Surrogate-model predictions

the Fm-3m Mg2Si(111)/F-43m GaN(110) interface was studied in surrogate r2SCAN+rVV10, where its work of separation per unit area equals 1.27 J m⁻².
the I4_1md NbAs(001)/Immm Nb3B4(001) interface was studied in surrogate r2SCAN+rVV10, where its work of separation per unit area equals 4.19 J m⁻².
Within surrogate r2SCAN+rVV10, R-3m Pt2Te3(0001) on Fd-3m ZnAl2S4(110) (remark: this method failed a lab check: work of separation) is found to have a work of separation per unit area of 0.25 J m⁻².
Within surrogate r2SCAN+rVV10, the I-4 Ni3P(110)/P-3m1 CaMg2Sb2(0001) interface (remark: this method failed a lab check: work of separation) is found to have a work of separation per unit area of 1.55 J m⁻².
Within surrogate r2SCAN+rVV10, Au(001) on Ga-terminated Ti2GaC(0001) (211 MAX type) (remark: this method has passed no lab check, and failed one on pairs that react) is found to have an interface separation energy of 2.68 J m⁻².
Cmcm ZrGe2(010) on R-3 ZnTiO3(0001) was studied in surrogate r2SCAN+rVV10 (remark: this method failed a lab check: work of separation), where its work of separation per unit area equals 1.41 J m⁻².
Within surrogate r2SCAN+rVV10, P6/mmm LaGa2(0001) on P-6m2 GaSe(0001) (remark: this method failed a lab check: work of separation) is found to have a work of separation per unit area of 1.41 J m⁻².
the Fm-3m ThN(111)/P4_2/mnm ZnF2(101) interface was studied in surrogate r2SCAN+rVV10 (remark: this method failed a lab check: work of separation), where its work of separation per unit area equals 3.32 J m⁻².
Within surrogate r2SCAN+rVV10, the R-3m RbHoSe2(11-20)/P4/nmm SrHCl(001) interface is found to have a work of separation per unit area of 0.37 J m⁻².
the Pm-3m YAg(111)/R-3c Ni3C(11-23) interface was studied in surrogate r2SCAN+rVV10, where its work of separation per unit area equals 3.18 J m⁻².
Within surrogate r2SCAN+rVV10, the I4/mmm Ca4P2O(001)/R-3 ScCl3(0001) interface is found to have a work of separation per unit area of 0.24 J m⁻².
the Pmc2_1 AlInN2(110) [wurtzite (10-10)]/Cmcm KCuO2(010) interface was studied in surrogate r2SCAN+rVV10, where its work of separation per unit area equals 0.52 J m⁻².
the P6_3/mmc InGaO3(11-20)/Pbcn Rh2S3(100) interface was studied in surrogate r2SCAN+rVV10, where its work of separation per unit area equals 1.28 J m⁻².
Within surrogate r2SCAN+rVV10, the Fm-3m VH2(111)/P3_112 V6C5(0001) interface is found to have a work of separation per unit area of 4.54 J m⁻².
the P6/mmm ZrB2(0001)/R-3 Y6WO12(11-20) interface was studied in surrogate r2SCAN+rVV10 (remark: this method failed a lab check: work of separation), where its work of separation per unit area equals 1.76 J m⁻².
the Pnma LaGaO3(110)/R-3m Sr3P2O8(0001) interface was studied in surrogate r2SCAN+rVV10, where its work of separation per unit area equals 1.28 J m⁻².